Please note that all values here are machine-learned estimates of the indicated method's results, not actual calculations or measurements. Some random noise has been added.

Based on ML-predicted DFT (r2SCAN), the interfacial segregation energy for substitutional Al at the interface of AuZn (relaxed from COD 1510322) on Si(110) (remark: an idealized interface) is estimated at -1.51 eV.
Here the neutral-interstitial binding energy for a cluster of two Se substituted next to a vacancy in diamond-cubic Ge (Fd3̄m) after capturing the Al interstitial is given by ML-predicted hybrid DFT (HSE06) as 3.6 eV.
The binding energy for neutral pair from neutral constituents (positive means attraction) obtained with ML-predicted hybrid DFT (HSE06) for a H substitutional neighboring a W substitutional in diamond-cubic Ge (Fd-3m) is about 2.02 eV.
For reference, the ML-predicted r2SCAN+rVV10 relaxed work of separation (impurity left on the energetically preferred surface) for In(101) deposited over 5.2 atoms of O per square nanometre on NbB(010) (remark: this method has passed no lab check, and failed one on pairs that react) is 2.16 J m⁻².
Turning to a Sc-on-Al substitution paired with interstitial Ti in zinc-blende AlAs, the ML-predicted hybrid DFT (HSE06) binding energy (positive if they attract) (between neutral defects) amounts to about 0.1 eV.
Going by ML-predicted DFT (r2SCAN), the interfacial dopant segregation energy for Na at an interstitial site at the boundary between Ge(001) and a film of MoSi2 (remark: an idealized interface) should be about -1.7 eV.
Applied to an interstitial Cu atom at an interface site in the Ba/Si(001) stack (remark: an idealized interface), ML-predicted DFT (r2SCAN) gives the energy of segregation (dopant at the optimal interface site minus dopant in the semiconductor) as -1.5 eV.
Density functional theory with ML-predicted hybrid DFT (HSE06) puts the binding energy (> 0 is attractive) for neutral defects for Si on Sb's site next to interstitial Cl in zinc-blende GaSb (F-43m) at 1.10 eV.
With ML-predicted DFT (r2SCAN), the interfacial segregation energy (energy at the preferred interface site, taking the semiconductor interior as zero) for PtZn on SiGe(110) with one Sb atom in place of a host Si atom at the interface (remark: an idealized interface) is about -0.5 eV.
We consider the In-on-Ge substitution where Bi (arsenic type) meets Ge(001) (remark: an idealized interface), for which the ML-predicted DFT (r2SCAN) energy of segregation (dopant at the optimal interface site minus dopant in the semiconductor) is about -1.14 eV.
ML-predicted DFT (r2SCAN) predicts the dopant segregation energy (positive if the dopant prefers the semiconductor interior to every interface site) for interstitial Cu sitting between the GdSi (FeB type) film and the Si(110) surface (remark: an idealized interface) to be about -1.66 eV.
We report the ML-predicted DFT (r2SCAN) relaxed separation work (lower of the values for leaving the impurity on the film or on the substrate) for the Sn(100)/ZrSiO4(101) junction incorporating 12.5 atoms/nm² of F (remark: not checked against measurements) as about 1.6 J m⁻².
